Predictions of a model fitted to DFT (not simulated directly).

[ML-r²SCAN] Mg₄As₆ON₁₂ [I4̄3m]: largest longitudinal e = 0.22 C/m²
[ML-r²SCAN] KZnSiO₄H [P31m]: largest longitudinal e = 0.40 C/m²
[ML-r²SCAN] Cu₆GeWS₈ [F4̄3m]: largest longitudinal e = 0.01 C/m²
[ML-r²SCAN] barium silver tin sulfide BaAg₂SnS₄ [I222]: largest longitudinal e = 0.06 C/m²
[ML-r²SCAN] IrAsTe [P2₁3]: largest longitudinal e = 0.15 C/m²
[ML-r²SCAN] Ba₃Cd₃TeO₁₄As₂ [Cm]: largest longitudinal e = 0.59 C/m²
[ML-r2SCAN+U] magnesium tungsten oxide Mg₂W₃O₈ [P6₃mc]: largest longitudinal e = 0.50 C/m²
[ML-r²SCAN] LaBe2PN4 [Cc]: largest longitudinal e = 0.81 C/m²